Learned estimates of DFT results for possibly hypothetical materials (not calculations):

## monoclinic Ga1 I4 La1(1 0 0) surface [C2/m]
ML-r2SCAN+rVV10 results
ionization energy: 5.8 eV

## orthorhombic Al1 Sb1 Se3(0 1 0) surface [Cmc2₁]
ML-r2SCAN+rVV10 results
ionization energy: 5.7 eV

## tetragonal Ga1 Hg2 K1 S4(0 0 1) surface [I4̄2m]
ML-r2SCAN+rVV10 results
ionization energy: 5.8 eV

## monoclinic Ir1 P1 S3 Se1(0 0 1) surface [C2/m]
ML-r2SCAN results
ionization energy: 5.9 eV

## Ca2Mg(CO3)3 [P-3c1], (10-10) surface
ML-r2SCAN results
ionization energy: 6.4 eV

## CuAuAl2Se4 [I-42m], (213) surface
ML-r2SCAN results
ionization energy: 5.4 eV

## monoclinic Cl4 Mg3 S3(3 1 2̄) surface [Cm]
ML-r2SCAN results
ionization energy: 6.0 eV

## CuBePS4 [I-4], (100) surface
ML-r2SCAN results
ionization energy: 6.0 eV

## monoclinic H4 La2 Mn1 O6(1 0 0) surface [C2/c]
ML-r2SCAN+U+rVV10 results
ionization energy: 4.1 eV

## orthorhombic S8 Ta3 Tm1 W1(0 0 1) surface [Cmcm]
ML-r2SCAN results
remark: 4f levels left out
ionization energy: 2.7 eV

## orthorhombic Ge1 K2 Te4(1 0 0) surface [Pnma]
ML-r2SCAN results
ionization energy: 4.6 eV

## rhombohedral Au1 K3 Se2(112̄0) surface [R3̄c]
ML-r2SCAN results
ionization energy: 3.2 eV

## rhombohedral F6 Mg1 Pt1(011̄2) surface [R3̄]
ML-r2SCAN+rVV10 results
ionization energy: 8.9 eV

## trigonal Ca2 S1 Se1(112̄0) surface [P3m1]
ML-r2SCAN+rVV10 results
ionization energy: 5.0 eV

## (NS2)(SbF6) [C2/m], (11-1) surface
ML-r2SCAN+rVV10 results
ionization energy: 8.5 eV

## rhombohedral Mo1 O12 Sc6(31̄2̄1) surface [R3̄]
ML-r2SCAN results
ionization energy: 6.6 eV